Surrogate-model predictions

ML-r2SCAN+rVV10 gives Pm-3m TaIr3(110) on P-6m2 WC(10-10) a work per unit area to separate the interface into two free surfaces of 5.29 J/m2.
ML-r2SCAN+rVV10 gives Cu3AsS4(010) on Li2ZrF6(10-11) a work per unit area to separate the interface into two free surfaces of 0.29 J/m2.
ML-r2SCAN+rVV10 predicts that RbHoSe2(0001) on CaMg2Sb2(0001) has a work per unit area to separate the interface into two free surfaces of 0.25 J/m2.
ML-r2SCAN+rVV10 gives C2/m Sc2Si2O7(110) on P-3m1 Ho2O2Se(0001) a work per unit area to separate the interface into two free surfaces of 1.31 J/m2.